# Estimates from a network trained on simulations (not simulated directly)

Task: estimate the ML-r2SCAN result for TiCo$_{2}$C$_{2}$ (P3).
Answer: electron-phonon resistivity at 300 K 73 micro-ohm cm

Task: estimate the ML-PBEsol result for CaCuGe$_{3}$ (P2/m).
Answer: electron-phonon resistivity at 300 K 29.3 micro-ohm cm